A fitted model's guesses for possibly hypothetical materials (not simulated directly).

## hexagonal AgCoO2(0001) on top of α-CaF2(110)
ML-r²SCAN+rVV10 with HSE06 band edges results
VBM of the film relative to the substrate: 4.5 eV

## NiBaSi (100) surface in P2_13, cubic
ML-r2SCAN meta-GGA results
work function φ: 2.8 eV